Estimates, from a fitted model

Columns: ML-estimated static dielectric constant; ML-estimated shear modulus G [GPa]; ML-estimated Vickers hardness H_V [GPa]; ML-estimated melting point [K]; ML-estimated θ_D [kelvin]
Cu3SrP2O9: 7.8 38 6.0 1456 422
YIrAsO6: 12 65 10.5 1533 433
NaScGeO4: 10 48 6.2 1654 517
Mn7GeO12: 15 61 10.1 1634 527
TlTiTaO6: 47 73 6.8 1611 410
Cs2Pd3Se4: 11 7.5 1.22 1069 126
CaZn3Ge4O12: 15 73 10.4 1501 553
Sr0.9Ca0.1ZrO3: 37 90 9.5 2721 549